Estimates, from a fitted model

ML-estimated fundamental gap [eV]:
GaP$_{0.1}$Sb$_{0.9}$: 0.75
In$_{0.3}$Ga$_{1.7}$HgSe$_4$: 1.88
NiSb$_3$O$_5$: 2.49
Ba$_2$SnO$_5$: 3.34
Sm$_{1.74}$Sc$_{0.26}$Te$_3$: 0.47
SmSeF: 2.24
CsSc$_7$O$_{11}$: 5.32
rhombohedral K$_2$SrSnS$_4$ (No. 161): 3.20